Predictions of a model fitted to DFT for known or invented materials.

## Ba4Au2In (Cmmm)
ML-DFT (r2SCAN) results
formation enthalpy: -0.58 eV/atom

## Cl₅KPu (C2/c)
ML-r2SCAN+rVV10 results
formation enthalpy: -2.17 eV/atom